{"formula": "β-AlGaO3/β-Ga2O3 on β-Al1.25In0.5Ga0.25O3(001)", "xc": "an ML model of a dielectric-dependent hybrid+SOC", "remark": "this method failed a lab check", "valence band lineup (β-AlGaO3 measured from β-Ga2O3) [eV]": -0.10}
{"formula": "TaSb", "sg": "P213", "xc": "an ML model of the bands' velocities (r2SCAN, with PBEsol's spin-orbit correction)", "r2SCAN plasma frequency [eV]": 3.33}
{"formula": "I4/mmm CsAuCl3(100) on Fd-3m Bi2Sn2O7(110)", "xc": "ML-r2SCAN+rVV10", "remark": "this method failed a lab check", "W_sep [J/m2]": 0.27}
{"formula": "amorphous ZrO2 with a Bi overlayer", "xc": "ML-DFT (r2SCAN)", "remark": "a learned potential made the glass; this method failed a lab check", "effective metal work function [eV]": 4.38}
{"formula": "RuHfAu4", "sg": "P4/mmm", "xc": "ML-DFT (r2SCAN)", "bulk elastic modulus [GPa]": 176}
{"formula": "Ti2PTe2 homobilayer", "xc": "ML-r2SCAN+rVV10", "remark": "this method failed a lab check", "work of separation W_sep [J/m2]": 0.371}
{"formula": "Ag(001)/pseudobrookite-type Ta3N5(110) interface", "xc": "ML-r2SCAN+rVV10", "remark": "this method failed a lab check", "W_sep [J/m2]": 1.07}
{"formula": "amorphous As58Sr30Ti12 oxynitride with 29% N", "xc": "ML-DFT (r2SCAN)", "remark": "a learned potential made the glass", "formation energy per atom [eV atom⁻¹]": -1.97}